Task: estimate the ML-r2SCAN+rVV10 result for Rh2SbTe3 (P-3m1, no. 164).
Answer: interband ε2 (1 eV) 32.7

Task: estimate the ML-r2SCAN+rVV10 shifted to the HSE06 gap result for C32H30Fe2N4O2 (P-1, no. 2).
Answer: direct absorption at 589 nm 0.0 per μm

Q: What does ML-r2SCAN meta-GGA give for Hf4MgInAu4 (P21/m, no. 11)?
A: The plasmonic quality −ε1/ε2 at 633 nm is 0.04.

Q: What does ML-r2SCAN+rVV10 give for HgInPSe (R3m, no. 160)?
A: The vibrational free energy (100 K) is 18.9 meV/atom.